Surrogate-model predictions

We ran estimated r2SCAN+rVV10 on the tetragonal NbRu (101)/cubic YMg (111) interface and found that its work of separation is 2.82 J/m². We ran estimated r2SCAN+rVV10 on P6/mmm TiB2(10-11) on Fm-3m Ag(110) and found that its work of separation is 2.16 J/m². We ran estimated r2SCAN+rVV10 on the tetragonal Mn2Au (001)/body-centered cubic Ta (110) interface and found that its work of separation is 4.07 J/m². When the hexagonal Hf2S (0001)/body-centered cubic Nb (111) interface is calculated with estimated r2SCAN+rVV10, the work of separation is 3.71 J/m². When P6/mmm YGa2(10-11) on Cmc21 BaZnF4(110) is calculated with estimated r2SCAN+rVV10 (remark: this method failed a lab check: work of separation), the work of separation is 1.14 J/m². When the monoclinic MoO2 (010)/bct In (110) interface is calculated with estimated r2SCAN+rVV10, the work of separation is 0.95 J/m². We ran estimated r2SCAN+rVV10 on the tetragonal SrNb4O6 (001)/cubic MgRh2O4 (100) interface (remark: this method failed a lab check: work of separation) and found that its work of separation is 3.3 J/m². We ran estimated r2SCAN+rVV10 on Pm-3m SrTl(100) on I-42d CuPN2(101) (remark: this method failed a lab check: work of separation) and found that its work of separation is 2.69 J/m². When the orthorhombic Ge2ON2 (010)/orthorhombic YCrO3 (110) interface is calculated with estimated r2SCAN+rVV10, the work of separation is 2.44 J/m². We ran estimated r2SCAN+rVV10 on the cubic La (111)/hexagonal WN (10-10) interface and found that its work of separation is 3.08 J/m². When P63/mmc Ru(0001) on I-42d CuInSe2(101) is calculated with estimated r2SCAN+rVV10 (remark: this method failed a lab check: work of separation), the work of separation is 2.06 J/m². We ran estimated r2SCAN+rVV10 on the orthorhombic BaAg2 (011)/orthorhombic K2SO4 (001) interface (remark: this method failed a lab check: work of separation) and found that its work of separation is 0.51 J/m². We ran estimated r2SCAN+rVV10 on the A15 Cr3Si (100)/body-centered cubic W (110) interface and found that its work of separation is 5.1 J/m². When the cubic Nb3Sn (110)/monoclinic Ba2TiO4 (10-1) interface is calculated with estimated r2SCAN+rVV10 (remark: this method failed a lab check: work of separation), the work of separation is 1.87 J/m². We ran estimated r2SCAN+rVV10 on the trigonal Sb2Te (0001)/cubic YIr2 (100) interface and found that its work of separation is 2 J/m². We ran estimated r2SCAN+rVV10 on the cubic Laves phase LuIr2 (111)/body-centered cubic Li (110) interface and found that its work of separation is 2.79 J/m². When Ni(001) on W-ended W2B(001) (CuAl2 structure) is calculated with estimated r2SCAN+rVV10 (remark: this method has passed no lab check, and failed one on pairs that react), the work of separation is 5.29 J/m². We ran estimated r2SCAN+rVV10 on Fm-3m Cu(111) on Pnma Co2Si(101) and found that its work of separation is 3.75 J/m². We ran estimated r2SCAN+rVV10 on the C15 PrPt2 (100)/body-centered cubic K (111) interface and found that its work of separation is 1.18 J/m². We ran estimated r2SCAN+rVV10 on the rhombohedral InF3 (0001)/trigonal AlPO4 (0001) interface and found that its work of separation is 2.27 J/m². When the trigonal TiS2 (0001)/monoclinic HgCdO2 (11-1) interface is calculated with estimated r2SCAN+rVV10, the work of separation is 0.46 J/m². We ran estimated r2SCAN+rVV10 on the orthorhombic LaRh (111)/hexagonal Ho (0001) interface and found that its work of separation is 2.35 J/m². When the tetragonal CoPt (100)/orthorhombic LaRh (111) interface is calculated with estimated r2SCAN+rVV10, the work of separation is 3.47 J/m². We ran estimated r2SCAN+rVV10 on the face-centered cubic Al (111)/tetragonal TiAl (101) interface and found that its work of separation is 3.21 J/m².